* Rb2ZrSe3 in #63, (201) slab: ML-r2SCAN+rVV10 surface energy per unit area 0.35 J/m2